tetragonal Ag1 Cu2 S4 Sb1 [I4̄2m], point defect Sr_{Ag} by ML-DFT-HSE06 (remark: further charges may be stable) → transition level ε(+/0) measured from the VBM 0.73 eV